According to ML-r²SCAN, AuCu3 on GaP(001) has an interface energy of 0.98 J/m². According to ML-HSE06, the (100) face of Mg15Ga3Bi3Se10S14 in P4/nnc, no. 126 (from the bulk band edges) has an ionization energy of 5.86 eV. At the ML-r²SCAN level, Ga3Bi/amorphous Al2O3 (remark: a learned potential made the glass; this method failed a lab check) shows an effective work function of 4.04 eV. According to ML-HSE06 + SOC, an Al0.0625Ga0.9375As0.5625Sb0.4375/InP heterostructure, (001) orientation, at the in-plane lattice constant of InP (remark: this method failed a lab check) has an electron barrier from the first layer into the second of -0.15 eV.